Estimates, from a fitted model

Columns: ML-estimated band-gap energy [eV]; ML-estimated Debye temperature θ_D [K]; ML-estimated melting temperature [K]
Cs3Sm3Si3As4S22 | 2.64, 219, 1079
C₂PdBr₈ | 2.43, 115, 334
Pb₃P₃ClS₁₀ | 2.47, 201, 971
ScAg(PTe₃)₂ | 0.77, 162, 963
BaPtN₂ | 0.75, 261, 1511
orthorhombic CsPbBr₀.₄₇Cl₂.₅₃ (space group Pnma) | 2.82, 141, 796
orthorhombic CsAgO₂S₂N₂ (space group Pbca) | 3.19, 163, 542
V₀.₈₈W₀.₁₂PO₅ | 2.18, 465, 995
Zn₀.₈₃Ca₀.₁₇O | 3.52, 393, 1926
Cu₀.₉₅Mn₀.₀₅BiSO | 1.09, 268, 1181
K₃Na₄Ti₃Sb₃O₁₇ | 3.68, 437, 1426
cubic GaBi₀.₂₈As₀.₇₂ (space group F4̄3m) | 0.43, 277, 1039
Sn₀.₂FTl₀.₈ | 2.92, 133, 600
Cd₀.₇₈Y₀.₂₂O | 2.67, 365, 1859
Fe1.9Cu0.1O3 | 2.20, 562, 1685
Ni0.15Cs2.85Bi | 0.46, 95.4, 790
CsTaS3 | 1.15, 171, 1264
ZnGaAlS₃.₉₆O₀.₀₄ | 3.91, 352, 1462
YBiW2O9 | 3.27, 326, 1469
In₅SnAs₃Te | 0.29, 210, 928
Sr₂NiO₂Ag₂Se₁.₉S₀.₁ | 1.28, 219, 1483
Cs₆Cd₆Sn₉Te₂Se₂₅ | 1.94, 146, 967
VPS4 | 1.35, 259, 998
Sm3Dy(SO)3 (space group P-1) | 2.80, 328, 2033
Sr₆MnIr₂O₁₂ | 0.34, 370, 1813
Li₄CdI₆ | 4.28, 143, 701
Ti₃Cl₈ | 1.78, 221, 763
CsLi2TaF8 | 7.19, 234, 764
WP2N0.7Y0.3Cl12 | 2.36, 154, 414
Cu₂HgSn₀.₈₅Ge₀.₁₅S₄ | 0.97, 246, 1119
Hf0.2Ti0.8Se2 | 0.09, 224, 1394
NaBi3PbS6 | 0.87, 196, 1057